amorphous Ge37Te39S24 was studied in ML-HSE06 (remark: a learned potential made the glass), where its predicted gap without tail states equals 1.53 eV.

FeMoO6Zn2 (P222_1, orthorhombic) was studied in ML-r²SCAN+U, where its mean electron effective mass equals 3.0 m_e.

the interface of GaAs with AlxGa1−xP (x = 0.125) on GaAs(001) was studied in ML-HSE06+SOC (remark: this method failed a lab check), where its electron barrier from the first layer into the second equals 0.00 eV.

Within ML-r²SCAN with hybrid band edges, Lu0.6Ta0.4O1.16N0.5 in contact with GaN (remark: a learned potential made the glass; this method failed a lab check) is found to have an electron barrier of 0.99 eV.

Within ML-r²SCAN, MnS4Zn5 (P4/mmm, tetragonal) is found to have a predicted band gap of 0.74 eV.

Li2NNbO2 (C2/c, monoclinic) was studied in ML-r²SCAN, where its formation energy equals -2.12 eV/atom.

ZnBe13S15 (Cm) was studied in ML-r²SCAN, where its shear modulus equals 57 GPa.

Cu2PtS4 (Imma) was studied in ML-r²SCAN, where its predicted band gap equals 0.00 eV.

Within ML-r²SCAN+rVV10, two-layer In2Te5 (remark: this method failed a lab check) is found to have a work of separation of 0.283 J/m².

the Ni4Y3Zn2 (11-20) surface (P-3, trigonal) was studied in ML-r²SCAN, where its surface energy equals 1.41 J/m2.

Within ML-HSE06+SOC, the interface of Al0.0625Ga0.9375As0.5Sb0.5 with GaSb on InAs(001) (remark: this method failed a lab check) is found to have an electron barrier from the first layer into the second of 0.39 eV.

Within ML-RPBE, the (010) surface of In2Mo9PbI26 (Cm) is found to have an adsorption energy of N by RPBE of 1.52 eV.

Within ML-r²SCAN+rVV10 with HSE06 band edges, Os(0001) deposited on ThO2(110) is found to have an electron barrier of 3.29 eV.

Within ML-HSE06, the In3MgP5Sn (100) surface (C222_1, orthorhombic) (from the bulk band edges) is found to have an ionization energy of 5.66 eV.

Within ML-r²SCAN+rVV10 with HSE06 band edges, Si2N2O(010) with a trigonal La2O3(0001) overlayer is found to have a valence offset (film less substrate) of -0.67 eV.

Within ML-r²SCAN, Zn24FeMo7Se48 (P-1) is found to have a shear modulus of 15.3 GPa.